Learned estimates of DFT results for known or invented materials (not simulated directly)

PbF2(111) on top of BaO(100)
functional: ML-r2SCAN+rVV10
remark: this method failed a lab check
work of separation per unit area: 0.62 J/m2

GaN covered by a-NbLaO4
functional: ML-r2SCAN with hybrid band edges
remark: a learned potential made the glass; this method failed a lab check
ΔEc (NbLaO4 minus GaN): 1.38 eV

monoclinic Cr2Ni5Ga [C2/m], neutral Cr vacancy (V_Cr), Cr-rich conditions
functional: ML-r²SCAN
formation enthalpy: 1.39 eV

two-layer SiTe2
functional: ML-r2SCAN+rVV10
remark: this method failed a lab check
separation energy per unit area: 0.296 J/m2